Approximate values: calculated results with some random noise added.

The approximate r²SCAN+rVV10 result for the work per unit area to separate the interface into two free surfaces of Tc(0001) deposited on HfN(100) is about 2.92 J/m^2.
We consider Cd(0001) in contact with HfSi₂(101), for which the approximate r²SCAN+rVV10 reversible work per unit area to separate the interface into two free surfaces is about 0.92 J/m^2.
The approximate r²SCAN+rVV10 prediction for the work per unit area to separate the interface into two free surfaces of Fe(100) deposited on HoNiSb(100) (remark: this method failed a lab check: work of separation) is 2.0 J/m^2.
For Pd₃B(010) deposited on Na₂Se(111) (remark: this method failed a lab check: work of separation), the work per unit area to separate the interface into two free surfaces at the approximate r²SCAN+rVV10 level of theory is 1.03 J/m^2.
We consider MoP(101̄1) deposited on Fe₃Al₂Si₃(001) (remark: this method failed a lab check: work of separation), for which the approximate r²SCAN+rVV10 work per unit area to separate the interface into two free surfaces is about 3.67 J/m^2.
Estimated reversible work per unit area to separate the interface into two free surfaces for Cd(0001) in contact with rock salt-type TaN(001) (approximate r²SCAN+rVV10): 0.7 J/m^2.
In the approximate r²SCAN+rVV10 description of Zr₂Ni(110) deposited on Ga₄GeO₈(201̄) (remark: this method failed a lab check: work of separation), the work per unit area to separate the interface into two free surfaces is 2.2 J/m^2.
The approximate r²SCAN+rVV10 prediction for the reversible work per unit area to separate the interface into two free surfaces of Nb(110) on KMgF3(110) (cubic perovskite structure) (remark: this method failed a lab check: a work of adhesion's change between two substrates) is about 0.4 J/m^2.
Approximate r²SCAN+rVV10 predicts the work per unit area to separate the interface into two free surfaces for Zr₃GeO₈(101) deposited on SrSi₆N₈(110) to be 3.64 J/m^2.
Note that the approximate r²SCAN+rVV10 reversible work per unit area to separate the interface into two free surfaces for Pt(111) in contact with LiTaO₃(112̄0) (remark: this method failed a lab check: a work of adhesion's change between two substrates) is 1.41 J/m^2.
Entry for Zn(0001) in contact with Ta-terminated Ta₂N(0001): approximate r²SCAN+rVV10 reversible work per unit area to separate the interface into two free surfaces = 3.37 J/m^2.
For reference, the approximate r²SCAN+rVV10 work per unit area to separate the interface into two free surfaces for TiW(110) [bcc (110)] deposited on cubic HfO₂(110) (remark: this method failed a lab check: work of separation) is about 2.48 J/m^2.
Method: approximate r²SCAN+rVV10; property: work per unit area to separate the interface into two free surfaces; structure: R-3m Bi2Se3(0001) on I4/mmm SrO2(001); value: 0.18 J/m^2.
The approximate r²SCAN+rVV10 functional places the work per unit area to separate the interface into two free surfaces for ZrC(100) deposited on Mo₂N(001) at 2.95 J/m^2.
System: InSe(0001) [P6₃/mmc] deposited on Sr₂ZnN₂(110); functional: approximate r²SCAN+rVV10; work per unit area to separate the interface into two free surfaces: 0.99 J/m^2.
As for BeO(101̄0) deposited on tetragonal PbTiO₃(210), the work per unit area to separate the interface into two free surfaces with approximate r²SCAN+rVV10 comes out at 1.4 J/m^2.
The short answer is that the approximate r²SCAN+rVV10 work per unit area to separate the interface into two free surfaces for ThGe(100) deposited on ZnSnSb₂(100) (remark: this method failed a lab check: work of separation) is 1.21 J/m^2.
Here the work per unit area to separate the interface into two free surfaces for SiS₂(110) deposited on CuCrO₂(112̄0) is given by approximate r²SCAN+rVV10 as about 1.13 J/m^2.
